# Estimates from a network trained on simulations

Crystal & Symmetry & Case & Method & Remark & Result \\
\hline
Hf2Co3Pd3 & Pmmm, orthorhombic & - & ML-r2SCAN meta-GGA & - & formation enthalpy -0.43 eV per atom \\
Sn(SCN)F (101) & Pnma, orthorhombic & - & ML-r²SCAN+rVV10 & - & surface energy σ 0.21 J/m2 \\
Ti3Si2O6 & R-3m & (0001) surface & ML-r2SCAN meta-GGA & - & work function Φ 5.04 eV \\
monolayer InSe on VSe2 & - & - & ML-r²SCAN+rVV10 with HSE06 band edges & this method failed a lab check & n-type SBH 1.05 eV \\
RbLi3SiO4 (111) & P-1, triclinic & from the bulk band edges & ML-r2SCAN meta-GGA & - & VBM depth below vacuum 4.22 eV \\
Ba2PdF6(100) deposited on HfO2(010) (Pbca) & - & - & ML-r²SCAN+rVV10 with HSE06 band edges & - & VBO (Ba2PdF6 relative to HfO2) 0.20 eV \\
film of V2Ga5 on ZnO(000-1) & - & - & ML-r2SCAN meta-GGA & - & interfacial energy 0.56 J/m2 \\
Sn3FeF8 & R-3m, rhombohedral & - & ML-HSE06 hybrid DFT & - & predicted E_g 3.36 eV \\
IrSi15C16 & Cm, monoclinic & - & ML-HSE06 hybrid DFT & - & predicted E_g 1.03 eV \\
NaCrSnS4 & Pm, monoclinic & antisite sodium on the sulfur sublattice, at the chemical potential limit most favorable to the defect & ML-r²SCAN+rVV10 with HSE06 band edges & further charges may be stable & defect formation energy E^f for a mid-gap Fermi level 1.64 eV \\
junction between Ga0.1875Al0.8125As and Ga0.5In0.5As, pseudomorphic on AlAs0.1875P0.8125(001) & - & - & ML-HSE06 + spin-orbit coupling & this method failed a lab check & VBO (Al0.8125Ga0.1875As relative to In0.5Ga0.5As) -0.67 eV \\
Ag(110)/LiAlGe(110) interface & - & - & ML-r²SCAN+rVV10 with HSE06 band edges & this method failed a lab check & n-type SBH 0.31 eV \\
CaGe2Te3Se & I2_12_12_1, orthorhombic & temperature: 300 & ML-r2SCAN meta-GGA & - & lattice contribution to the thermal conductivity at room temperature (directional average, single isotope per element, r2SCAN + BTE) 0.53 W/mK \\
CdIn2GeP4 & I-42m & - & ML-r²SCAN+rVV10 & without LO-TO splitting & top zone-centre optical mode 369 cm^-1 \\
CeYMgGe2 & P4/mbm & - & ML-r2SCAN meta-GGA & - & electron-phonon resistivity at 300 K 59 uOhm cm \\
Li10Au3Zn4GaAl2Sb10 & C2 & (010) surface & ML-r2SCAN meta-GGA & - & surface energy σ 0.53 J/m2 \\